Please note that all values here are machine-learned estimates of the indicated method's results, not actual calculations or measurements. Some random noise has been added.

For one manganese atom in an interstitial position sitting between the Yb3Ge5 film and the Si(111) surface (remark: an idealized interface), the segregation energy at the ML-r2SCAN level of theory is -0.85 eV.
For a system consisting of an extra manganese atom between lattice sites where V2H (relaxed from COD 2300580) meets Si(100) (remark: an idealized interface), the ML-r2SCAN dopant segregation energy (best interface site relative to the semiconductor interior, negative if the interface is preferred) is -2.9 eV.
Using ML-r2SCAN, we find that the segregation energy for a single palladium interstitial at the Hf5Si3/Ge(110) interface (remark: an idealized interface) is -1.9 eV.
Turning to an interface between K (bcc) and Si(100) containing an interstitial nitrogen atom (remark: an idealized interface), the ML-r2SCAN best-site segregation energy amounts to -2.10 eV.
In this work, the interfacial segregation energy (energy at the preferred interface site, taking the semiconductor interior as zero) for the Er5Si3/Si(111) interface with an extra platinum atom between lattice sites (remark: an idealized interface) at the ML-r2SCAN level is -3.3 eV.
The table lists the ML-r2SCAN segregation energy per atom (most stable interface position minus a position inside the semiconductor) for the Hf3Si2 (U3Si2 type)/Si(100) heterointerface hosting the boron-on-Si substitution (remark: an idealized interface) as about -1.3 eV.
ML-r2SCAN puts the best-site segregation energy (interface minus semiconductor interior) for substitutional aluminum on the Ge site at the interface of Zr on Ge(100) (remark: an idealized interface) at -0.4 eV.
Applied to substitutional aluminum on the Si site at the interface between Rh3Se8 (relaxed from COD 9008145) and Si(100) (remark: an idealized interface), ML-r2SCAN gives the segregation energy per dopant atom as about -1.7 eV.
The ML-r2SCAN prediction for the interfacial dopant segregation energy of one nickel atom in an interstitial position at the buried interface of ErBi-covered Si(111) (remark: an idealized interface) is about -1.5 eV.
The ML-r2SCAN data give the segregation energy per atom (most stable interface position minus a position inside the semiconductor) for the gold interstitial at the plane of contact between Zn and SiGe(100) (remark: an idealized interface) as -3.19 eV.
As for one manganese atom in an interstitial position at an interface site in the V/SiGe(110) stack (remark: an idealized interface), the interface segregation energy with ML-r2SCAN comes out at -3.1 eV.
In ML-r2SCAN, the segregation energy (energy change on moving the dopant from inside the semiconductor to its most stable interface site) associated with boron on the Si sublattice where ZrGe2 meets Si(100) (remark: an idealized interface) is -0.57 eV.
